Properties predicted by machine learning for possibly hypothetical materials (not simulated directly)

junction between indium phosphide and GaSb0.0625As0.9375, (110) orientation, at the in-plane lattice constant of InAs0.75P0.25
functional: ML-HSE06 + spin-orbit coupling
remark: this method failed a lab check
CBO (GaAs0.9375Sb0.0625 − InP): -0.36 eV